Neural-network predictions for known or invented materials (not simulated directly)

When CoRh3O6 [R3, #146] is calculated with ML-r²SCAN+U, the hole effective mass along c is 3.2 m_0.
When MgScSiAg2BS7 [C2/m, #12] is calculated with ML-r²SCAN+rVV10, the hole effective mass along c is 1.54 m_0.
When Rb6Ca3Te3Se2S4 [P-62m] is calculated with ML-r²SCAN+rVV10, the hole effective mass along c is 1.76 m_0.
We ran ML-r²SCAN+rVV10 on Ca2CdBiSb [Cmc21, #36] and found that its hole effective mass along c is 0.254 m_0.
We ran ML-DFT-r2SCAN on La2MnTiS6 [C2/m, #12] and found that its hole effective mass along c is 1.93 m_0.
When Ca3Zn6(B3O10)(BO3)2F [P63/m, #176] is calculated with ML-DFT-r2SCAN, the hole effective mass along c is 5.2 m_0.
When CsPaTeO6 [Imma] is calculated with ML-DFT-r2SCAN, the hole effective mass along c is 2.33 m_0.
When Ba4Gd6TlBO15 [Iba2, #45] is calculated with ML-DFT-r2SCAN, the hole effective mass along c is 2.60 m_0.
When α-PbO2-type magnesium fluoride is calculated with ML-DFT-r2SCAN, the hole effective mass along c is 8.6 m_0.
We ran ML-r²SCAN+rVV10 on Cs2Cd(CO3)2 [R-3m, #166] and found that its hole effective mass along c is 24.3 m_0.
When BaMnVF7 [C2/c, #15] is calculated with ML-r²SCAN+U, the hole effective mass along c is 20.5 m_0.
We ran ML-DFT-r2SCAN on Cs2LaGaO4 [I-4, #82] and found that its hole effective mass along c is 5.8 m_0.